cubic CrRu8Pb7 in Pm-3m, #221 / ML-DFT-r2SCAN / saturation magnetization: 0.01 T
hexagonal CaCd15 in P-6m2, #187 / ML-DFT-r2SCAN / percentage of solar radiation absorbed by an opaque slab: 18 %